Machine-learning estimates, not calculations

{"formula": "film of Cm ScAl₃N₄(010) [wurtzite (11-20)] on Pbcm CaNb₂O₄(010)", "xc": "surrogate r²SCAN+rVV10", "W_sep [J m-2]": 1.46}
{"formula": "Fm-3m LaBi(100) on F-43m ZnSe(110)", "xc": "surrogate r²SCAN+rVV10", "remark": "this method failed a lab check: work of separation", "W_sep [J m-2]": 0.47}
{"formula": "film of P6₃/mmc K₃Sb(0001) on 4H SiC(101̄0)", "xc": "surrogate r²SCAN+rVV10", "W_sep [J m-2]": 1.06}
{"formula": "film of F4̄3m DyNiSb(110) on P2₁/c Sr₂B₂O₅(001)", "xc": "surrogate r²SCAN+rVV10", "W_sep [J m-2]": 1.02}
{"formula": "film of Ibam SiS₂(010) on R3̄m NaN₃(011̄2)", "xc": "surrogate r²SCAN+rVV10", "W_sep [J m-2]": 0.21}
{"formula": "film of P4₂/mnm Ti₂N(111) on Cmcm YGe(010)", "xc": "surrogate r²SCAN+rVV10", "W_sep [J m-2]": 2.95}
{"formula": "Pbcn Mo2C(010) on P-31m CaSb2O6(10-11)", "xc": "surrogate r²SCAN+rVV10", "remark": "this method failed a lab check: work of separation", "W_sep [J m-2]": 3.05}
{"formula": "film of P3̄m1 Ho₂O₂Se(0001) on Pnma SrIn₂O₄(101)", "xc": "surrogate r²SCAN+rVV10", "W_sep [J m-2]": 1.07}
{"formula": "film of Fddd Sc₂Te₃(001) on P6₃/mmc SrIn₂P₂(0001)", "xc": "surrogate r²SCAN+rVV10", "W_sep [J m-2]": 0.98}
{"formula": "film of P6₃/mmc ZrNi₃(101̄0) on Pm3̄m Sc₃InN(100)", "xc": "surrogate r²SCAN+rVV10", "W_sep [J m-2]": 3.4}
{"formula": "film of Fm3̄m PtIn₂(111) on Pm3̄m Cu₃Au(111)", "xc": "surrogate r²SCAN+rVV10", "W_sep [J m-2]": 2.03}
{"formula": "Pm-3m HoTl(111) on Pnnm OsP2(010)", "xc": "surrogate r²SCAN+rVV10", "remark": "this method failed a lab check: work of separation", "W_sep [J m-2]": 2.63}
{"formula": "film of P4₂/mnm MoO₂(100) on P3̄m1 SrMg₂Bi₂(101̄1)", "xc": "surrogate r²SCAN+rVV10", "remark": "this method failed a lab check: work of separation", "W_sep [J m-2]": 1.07}
{"formula": "film of Pnma IrSi(011) on P6₃mc InN(101̄0)", "xc": "surrogate r²SCAN+rVV10", "remark": "this method failed a lab check: work of separation", "W_sep [J m-2]": 3.07}
{"formula": "F-43m TiPtGe(110) on Amm2 BaTiO3(100)", "xc": "surrogate r²SCAN+rVV10", "W_sep [J m-2]": 2.03}
{"formula": "film of Pcca BiGaO₃(100) on P4/nmm LiOH(001)", "xc": "surrogate r²SCAN+rVV10", "W_sep [J m-2]": 0.49}
{"formula": "film of Im3̄m Li(110) on P4/nmm TmOI(001)", "xc": "surrogate r²SCAN+rVV10", "remark": "this method failed a lab check: work of separation", "W_sep [J m-2]": 0.72}
{"formula": "Li(110) in contact with Ti₅Si₃(101̄0)", "xc": "surrogate r²SCAN+rVV10", "remark": "this method has passed no lab check, and failed one on pairs that react", "W_sep [J m-2]": 1.97}
{"formula": "Li(110) in contact with N-terminated tungsten carbide-type TaN(0001)", "xc": "surrogate r²SCAN+rVV10", "remark": "this method has passed no lab check, and failed one on pairs that react", "W_sep [J m-2]": 4.11}
{"formula": "film of Fm3̄m PbSe(110) on P6₃/mmc BN(0001)", "xc": "surrogate r²SCAN+rVV10", "W_sep [J m-2]": 0.33}
{"formula": "film of Pm3̄m ZrRh₃(100) on P6₃/mmc NiSb(101̄1)", "xc": "surrogate r²SCAN+rVV10", "W_sep [J m-2]": 3.76}
{"formula": "film of Pm3̄m VIr₃(111) on F4̄3m InSb(111)A", "xc": "surrogate r²SCAN+rVV10", "remark": "this method failed a lab check: work of separation", "W_sep [J m-2]": 2.51}
{"formula": "film of Fm3̄m Ag(100) on C2/m Gd₃BiO₃(100)", "xc": "surrogate r²SCAN+rVV10", "remark": "this method failed a lab check: work of separation", "W_sep [J m-2]": 1.16}
{"formula": "film of Pm3̄n Nb₃Te(110) on Pnma Ni₂Si(100)", "xc": "surrogate r²SCAN+rVV10", "W_sep [J m-2]": 4.91}